Output of a DFT surrogate for possibly hypothetical materials.

When Rb5AuBr4 [I4/mmm] is calculated with ML-r2SCAN+rVV10, the electron effective mass m* is 0.6 mₑ. We ran ML-r2SCAN+rVV10 on C7H9NO2 [P-1] and found that its electron effective mass m* is 5 mₑ. We ran ML-DFT (r2SCAN) on ZrRhRuO6 [P312] and found that its electron effective mass m* is 2.4 mₑ. We ran ML-r2SCAN+rVV10 on BaSnZnS4 [Pmn21] and found that its electron effective mass m* is 0.5 mₑ. We ran ML-DFT (r2SCAN) on Mg4N2Te [Cmcm] and found that its electron effective mass m* is 0.26 mₑ. We ran ML-r2SCAN+rVV10 on Sr2OIF [Cmme] and found that its electron effective mass m* is 0.4 mₑ. When CsNa2AgO2 [I4/mmm] is calculated with ML-r2SCAN+rVV10, the electron effective mass m* is 0.8 mₑ. We ran ML-DFT (r2SCAN) on BiCuSc2O6 [R3] and found that its electron effective mass m* is 6 mₑ. When B14H8AgS5 [C2/c] is calculated with ML-r2SCAN+rVV10, the electron effective mass m* is 3 mₑ. We ran ML-r2SCAN+rVV10 on K2Mg3Te4 [P321] and found that its electron effective mass m* is 0.26 mₑ. We ran ML-r2SCAN+U on Cu2TiO4 [C2/m] and found that its electron effective mass m* is 2.3 mₑ. We ran ML-DFT (r2SCAN) on Ac2SeF4 [R-3m] and found that its electron effective mass m* is 0.6 mₑ. We ran ML-DFT (r2SCAN) on LiSr3BiO6 [C2/c] and found that its electron effective mass m* is 0.6 mₑ. We ran ML-r2SCAN+rVV10 on Pt4SnGe3Te4 [R3] and found that its electron effective mass m* is 0.5 mₑ. When Ca4GeP4 [P42/nmc] is calculated with ML-DFT (r2SCAN), the electron effective mass m* is 0.5 mₑ. When C2H7O8SbBa [Pmm2] is calculated with ML-r2SCAN+rVV10, the electron effective mass m* is 3 mₑ. We ran ML-r2SCAN+U+rVV10 on CdICl [P63mc] and found that its electron effective mass m* is 0.4 mₑ. We ran ML-r2SCAN+rVV10 on CsK2CdCl5 [Immm] and found that its electron effective mass m* is 0.5 mₑ. When C8H5BrN2O6 [P-1] is calculated with ML-r2SCAN+rVV10, the electron effective mass m* is 7 mₑ. When C10H6N2O4Se2 [P21/c] is calculated with ML-r2SCAN+rVV10, the electron effective mass m* is 4 mₑ. We ran ML-r2SCAN+U on ZnTcF6 [R-3] and found that its electron effective mass m* is 10 mₑ. When Ge15H8O7S [Cc] is calculated with ML-r2SCAN+rVV10, the electron effective mass m* is 1.2 mₑ. We ran ML-DFT (r2SCAN) on Ca3PdAs2 [Pnma] and found that its electron effective mass m* is 0.7 mₑ. We ran ML-DFT (r2SCAN) on KTaBe4Cu2Pd2Se10 [P2/c] and found that its electron effective mass m* is 1.3 mₑ.